1. Pd(111)/Y2SiO5(001) stack: ML-r2SCAN+rVV10 (remark: this method failed a lab check) work of separation (WoS) 1.1 J/m²
2. Pb(111)/ZnTiO3(0001) stack: ML-r2SCAN+rVV10 (remark: this method failed a lab check) work of separation (WoS) 0.7 J/m²
3. Ir(001) on SrO-ended SrTiO3(001) (cubic perovskite structure): ML-r2SCAN+rVV10 (remark: this method failed a lab check) work of separation (WoS) 1.2 J/m²
4. TiAl(101)/C-ended MoC(0001) stack: ML-r2SCAN+rVV10 (remark: this method failed a lab check) work of separation (WoS) 6.3 J/m²
5. Li(110) on GeO2(110) (rutile structure): ML-r2SCAN+rVV10 (remark: this method failed a lab check) work of separation (WoS) 2.6 J/m²
6. Li(110) on Li-ended LiAlO2(101) (γ-LiAlO2 structure): ML-r2SCAN+rVV10 (remark: this method failed a lab check) work of separation (WoS) 0.8 J/m²
7. AgMg(110) on WO2(100) (tugarinovite structure): ML-r2SCAN+rVV10 (remark: this method failed a lab check) work of separation (WoS) 1.7 J/m²
8. Pb(001) on LaOBr(001) (matlockite structure): ML-r2SCAN+rVV10 (remark: this method failed a lab check) work of separation (WoS) 0.2 J/m²